Within ML-r²SCAN, a neutral missing Ba atom (v$_{Ba}$) in Ba$_2$Sr$_8$Mg [P4/mmm] (Ba-rich limit) is found to have an E$_f$ of 1.0 eV.
Within ML-r²SCAN+rVV10, a-HfAlO$_x$N$_y$ (Hf:Al = 57:43, O:N = 94:6) (remark: a learned potential made the glass) is found to have a modulus of elasticity in tension of 158 GPa.
CuPd(110)/KCl(110) was studied in ML-r²SCAN+rVV10 with HSE06 band edges, where its Schottky barrier to the conduction band equals 2.8 eV.
NaInTi$_2$Se$_2$S$_4$ [C2/m] was studied in ML-r²SCAN, where its enthalpy of formation equals -1.3 eV per atom.
Within ML-r²SCAN+rVV10, a-SrBO$_x$N$_y$ (Sr:B = 97:3, O:N = 76:24) (remark: a learned potential made the glass) is found to have a gravimetric density of 4.2 g/cm3.
a film of cubic ZnGa$_2$O$_4$(100) on cubic SiGe(110), lattice match 2 was studied in ML-r²SCAN+rVV10 (remark: this method failed a lab check), where its separation work equals 2.5 J/m^2.
Within ML-r²SCAN, Mo$_{0.36}$W$_{0.17}$Ti$_{0.15}$B$_{0.32}$ metallic glass (remark: a learned potential made the glass) is found to have a gravimetric density of 9.8 g/cm3.
an Y$_2$TiS$_5$(1 0 0) slab [Pnma] was studied in ML-r²SCAN+rVV10, where its surface energy γ equals 0.9 J/m^2.
Within ML-HSE06, C on N's site in ZnY2GeN4 [I-42m] (remark: further charges may be stable) is found to have an acceptor level (-/0) above E$_v$ of 1.3 eV.
Within ML-r²SCAN+rVV10, a-Sc$_{0.62}$Te$_{0.38}$O$_{1.69}$ (remark: a learned potential made the glass) is found to have a modulus of elasticity in tension of 82 GPa.
Rb$_3$Fe$_2$Cl$_8$ [C2/m] was studied in ML-r²SCAN+U+rVV10, where its enthalpy of formation equals -1.6 eV per atom.
Within ML-r²SCAN+rVV10, amorphous Sb90W10 oxide (remark: a learned potential made the glass) is found to have a gravimetric density of 5.8 g/cm3.